A fitted model's guesses for known or invented materials.

ML-r2SCAN+rVV10 run on Pd (111) on top of RuB₂ (110) (ruthenium diboride structure) (remark: this method failed a lab check) finished: ideal work of separation = 4.13 J m⁻²
ML-r2SCAN+rVV10 run on Ca (001) on top of La₂O₃ (0001) (A-type sesquioxide structure) (remark: this method failed a lab check) finished: ideal work of separation = 0.79 J m⁻²
ML-r2SCAN+rVV10 run on CoAl (110) on top of RuSi (110) (caesium chloride structure) (remark: this method failed a lab check) finished: ideal work of separation = 3.85 J m⁻²
ML-r2SCAN+rVV10 run on AgMg (110) on top of SnO₂ (101) (rutile structure) (remark: this method failed a lab check) finished: ideal work of separation = 2.25 J m⁻²
ML-r2SCAN+rVV10 run on Ti (0001) on top of La₂O₃ (0001) (A-type sesquioxide structure) (remark: this method failed a lab check) finished: ideal work of separation = 2.07 J m⁻²
ML-r2SCAN+rVV10 run on Mo (110) on top of MoSi₂ (101) (molybdenum disilicide structure) (remark: this method failed a lab check) finished: ideal work of separation = 4.60 J m⁻²
ML-r2SCAN+rVV10 run on Ga (010) on top of GeO₂ (100) (rutile structure) (remark: this method failed a lab check) finished: ideal work of separation = 0.85 J m⁻²
ML-r2SCAN+rVV10 run on CuAu (101) on top of Sr-terminated SrSnO₃ (010) (orthorhombic perovskite structure) (remark: this method failed a lab check) finished: ideal work of separation = 0.82 J m⁻²